Every entry in this file is a machine-learned estimate of what the listed functional would return, not a calculated or measured result. Some random noise has been added.

ML-predicted r2SCAN relaxed film-substrate work of separation for an interface holding H at a dose of 7.5e14 cm^-2 between Au(111) and MnP-type NiGe(011) (remark: not checked against measurements): 0.8 J/m2.
Q: What is the ML-predicted r2SCAN relaxed adhesion energy (work per area to split the interface, minimized over which surface keeps the impurity) for TiN(001) deposited over an amount of B equivalent to 0.40 ML on OsO2(110) (rutile structure) (remark: not checked against measurements)? A: 1.16 J/m2.
Question: For an interface holding 3.2 atoms of H per square nanometre between Pd(001) and CdF2(111) (fluorite structure) (remark: this method failed a lab check: a work of adhesion's change between two substrates), what is the interfacial work of separation in ML-predicted r2SCAN+rVV10? Answer: 0.84 J/m².
Applied to Ir(111)/B-type pentoxide-type Nb2O5(110) with F at a dose of 1.4e15 cm^-2 between film and substrate (remark: not checked against measurements), ML-predicted r2SCAN gives the relaxed adhesion energy (work per area to split the interface, minimized over which surface keeps the impurity) as about 0.52 J/m2.
In the ML-predicted r2SCAN description of the Sn(100)/HfSi2(111) (C49 structure) interface with 1.4e15 atoms/cm² of N (remark: not checked against measurements), the work of separation (relaxed, with the impurity staying on whichever surface gives the lower energy) is 0.1 J/m².
For a system consisting of W(110) in contact with B-ended CuAl2-type Mo2B(001) across an interface containing N at a coverage of 0.44 ML (remark: not checked against measurements), the ML-predicted r2SCAN impurity-modified work of separation is 2.9 J/m².
ML-predicted r2SCAN+rVV10 puts the relaxed work of separation (impurity left on the energetically preferred surface) for the Hf(0001)/FeSi-type CoSi(001) boundary decorated with 1.3e15 atoms/cm² of O (remark: this method has passed no lab check, and failed one on pairs that react) at 2.17 J/m2.
For the interface between Co(0001) and WO3(001) (monoclinic tungsten trioxide structure) containing an amount of H equivalent to 1/4 ML (remark: not checked against measurements), we find the ML-predicted r2SCAN relaxed separation energy per unit area to be 0.57 J/m2.
Estimated work of adhesion (energy per area to part the interface into relaxed surfaces, leaving the impurity where the energy is lower) for the Sn(100)/fluorite-type CoSi2(111) boundary decorated with N at 0.25 monolayer coverage (remark: this method has passed no lab check, and failed one on pairs that react) (ML-predicted r2SCAN+rVV10): 1.7 J/m².
At the ML-predicted r2SCAN level, the relaxed work of adhesion for the Co(0001)/TiO2(101) (rutile structure) interface after the addition of B at 4.0 atoms per nm² (remark: not checked against measurements) is 1.5 J/m².
